Machine-learning estimates, not calculations

Formula & System & Method & Binding energy of the complex (Be_C¹⁻ + F_C³⁺ ⇌ (Be_C-F_C)²⁺, > 0 is attractive) [eV] \\
\hline
4H-SiC & Be_C-F_C & ML-predicted HSE & 2.09 \\